Predictions of a model fitted to DFT (not simulated directly)

InSbO4 [P21/c], interstitial H by ML-hybrid DFT (HSE06) (remark: further charges may be stable) -> (+/0) donor level above the valence band 2.7 eV
In2GeS4 [Pnma], Zn on Ge's site by ML-DD-RSH-CAM (remark: further charges may be stable) -> (+/0) donor level above the valence band 0.2 eV
Suzuki-type Na6CdCl8, substitutional O on the Cl site (O_Cl) by ML-hybrid DFT (HSE06) (remark: further charges may be stable) -> (+/0) donor level above the valence band 1.8 eV
TiS3 [P21/m], N on S's site by ML-r2SCAN+rVV10 with HSE06 band edges (remark: further charges may be stable) -> (+/0) donor level above the valence band 0.1 eV
Mg2Ge [Fm-3m], substitutional Sb on the Ge site (Sb_Ge) by ML-hybrid DFT (HSE06) (remark: further charges may be stable) -> (+/0) donor level above the valence band 0.5 eV
Li2SiS3 [Cc], S vacancy by ML-hybrid DFT (HSE06) (remark: further charges may be stable) -> (+/0) donor level above the valence band 1.4 eV
ordered SiSe1.5S0.5 [Cm], substitutional Br on the S site (Br_S) by ML-hybrid DFT (HSE06) (remark: further charges may be stable) -> (+/0) donor level above the valence band 1.5 eV
ScBe16Ga7Cu8S32 [I-42m], Ga-on-S antisite (Ga_S) by ML-r2SCAN+rVV10 with HSE06 band edges (remark: further charges may be stable) -> (+/0) donor level above the valence band 1.3 eV
Cs4Ni2Ge2O9 [I-42m], H interstitial (H_i) by ML-r2SCAN with HSE06 band edges (remark: further charges may be stable) -> (+/0) donor level above the valence band 2.0 eV
double perovskite Ca3TeO6, substitutional Li on the Ca site (Li_Ca) by ML-hybrid DFT (HSE06) (remark: further charges may be stable) -> (+/0) donor level above the valence band 0.5 eV
PtS [P42/m], substitutional As on the S site (As_S) by ML-r2SCAN with HSE06 band edges (remark: further charges may be stable) -> (+/0) donor level above the valence band 0.4 eV
HfSiO4 [I41/amd], O vacancy by ML-hybrid DFT (HSE06) (remark: further charges may be stable) -> (+/0) donor level above the valence band 3.1 eV
LaYCu4S4O4 [P1], O self-interstitial (O_i) by ML-r2SCAN with HSE06 band edges (remark: further charges may be stable) -> (+/0) donor level above the valence band 0.4 eV
InSe [R-3m], Se vacancy defect (Vac_Se) by ML-hybrid DFT (HSE06) (remark: further charges may be stable) -> (+/0) donor level above the valence band 0.2 eV
spinel AgIn5S8, substitutional Sn on the In site (Sn_In) by ML-DD-RSH-CAM (remark: further charges may be stable) -> (+/0) donor level above the valence band 1.2 eV
Pt3P2S8 [P-3m1], substitutional Fe on the Pt site (Fe_Pt) by ML-r2SCAN+rVV10 with HSE06 band edges (remark: further charges may be stable) -> (+/0) donor level above the valence band 0.6 eV
LiCrTiO4 [P4322], O vacancy defect (Vac_O) by ML-r2SCAN with HSE06 band edges (remark: further charges may be stable) -> (+/0) donor level above the valence band 3.0 eV
ZnTe [F-43m], O on Te's site by ML-hybrid DFT (HSE06) (remark: further charges may be stable) -> (+/0) donor level above the valence band 0.0 eV
ordered Y4Mg1.5Zn1.5S9 [P-43m], substitutional Mn on the Zn site (Mn_Zn) by ML-r2SCAN with HSE06 band edges (remark: further charges may be stable) -> (+/0) donor level above the valence band 0.5 eV
MgSr2Se3 [Cc], Sr-on-Se antisite (Sr_Se) by ML-r2SCAN with HSE06 band edges (remark: further charges may be stable) -> (+/0) donor level above the valence band 2.8 eV
CuIn3P2Te2 [Cmm2], substitutional Mg on the Cu site (Mg_Cu) by ML-hybrid DFT (HSE06) (remark: further charges may be stable) -> (+/0) donor level above the valence band 0.8 eV
double perovskite Sr2DyNbO6, substitutional Zr on the Dy site (Zr_Dy) by ML-hybrid DFT (HSE06) (remark: further charges may be stable; 4f levels left out) -> (+/0) donor level above the valence band 4.5 eV
KNdTe2 [R-3m], Nd-on-K antisite (Nd_K) by ML-r2SCAN+rVV10 with HSE06 band edges (remark: further charges may be stable; 4f levels left out) -> (+/0) donor level above the valence band 1.9 eV
ordered ZnSiAs1.5P0.5 [C2], substitutional S on the Si site (S_Si) by ML-hybrid DFT (HSE06) (remark: further charges may be stable) -> (+/0) donor level above the valence band 0.8 eV